Estimates for ideal, clean interfaces

At the ML-predicted r2SCAN+rVV10 level, I41/amd Sn(110) on Fdd2 Ba3P4(010) (remark: this method failed a lab check: work of separation) shows a work of separation of 0.87 J m-2.

At the ML-predicted r2SCAN+rVV10 level, Pm-3m BaNbO3(100) on C2/m CuAl(001) shows a work of separation of 2.15 J m-2.

At the ML-predicted r2SCAN+rVV10 level, P63/mmc WB2(10-12) on P4/mmm TiAlN2(110) [rock salt (100)] shows a work of separation of 2.63 J m-2.

According to ML-predicted r2SCAN+rVV10, rock salt-type sodium chloride (110) covered by AgMg(110) (remark: this method failed a lab check: a work of adhesion's change between two substrates) has a work of separation of 0.49 J m-2.